Neural-network predictions for possibly hypothetical materials (not calculations).

PbAcGe in #63 by ML-r2SCAN meta-GGA -> Drude plasma frequency 4.2 eV
SnTl3La in #63 by ML-r2SCAN meta-GGA -> Drude plasma frequency 3.8 eV
In3La3Sc2 in #47 by ML-r2SCAN meta-GGA -> Drude plasma frequency 2.6 eV
Ac6EuNb3O16 in Pmma by ML-r²SCAN, from the Fermi surface -> mean intraband plasma frequency 0.6 eV
RuVGe in #46 by ML-r2SCAN meta-GGA -> Drude plasma frequency 1.4 eV
MoTi in #74 by ML-r2SCAN meta-GGA -> Drude plasma frequency 5.3 eV
AgCrPt2 in #123 by ML-r2SCAN meta-GGA -> Drude plasma frequency 4.9 eV
Al3Ca3Ge in #12 by ML-r2SCAN meta-GGA -> Drude plasma frequency 2.7 eV
AuNi3 in #139 by ML-r2SCAN meta-GGA -> Drude plasma frequency 5.7 eV
Ga4V2Zr in #139 by ML-r2SCAN meta-GGA -> Drude plasma frequency 1.8 eV
In2Cu5Hf in #123 by ML-r2SCAN meta-GGA -> Drude plasma frequency 4.7 eV
RuY3Ge2 in #62 by ML-r2SCAN meta-GGA -> Drude plasma frequency 1.7 eV